Estimates from a network trained on simulations (not first-principles results)

Compound  Symmetry  Case  Method  Remark  E(0/-1) - E_VBM [eV]
cuspidine-type La4Ga2O9  -  Si_Ga center  ML-HSE  further charges may be stable  4.95
Th2Se5  Pbcn  N_Se center  ML-DD-RSH-CAM  further charges may be stable  0.00
TbErAg2Se4  Cmm2  Zr_Tb center  ML-DD-RSH-CAM  further charges may be stable; 4f levels left out  2.01
ZnP4  P4_12_12  Si_P center  ML-HSE  further charges may be stable  0.03